Learned estimates of DFT results for known or invented materials

| Formula | Space group | Method | Remark | Result |
|---|---|---|---|---|
| CoGa3Ta3 | Cm | ML-r2SCAN | - | G 99 GPa |
| orthorhombic Y₃Ni₆Zn₅ | Immm, No. 71 | ML-r2SCAN | - | G 43.1 GPa |
| tetragonal Zn₆SrGa | I4/mmm, No. 139 | ML-r2SCAN | - | K0 64 GPa |
| trigonal La₂O₃(0001)/Fe₃Al₂Si₃(001) interface | - | ML-r2SCAN+rVV10 | this method failed a lab check | separation work 1.69 J/m² |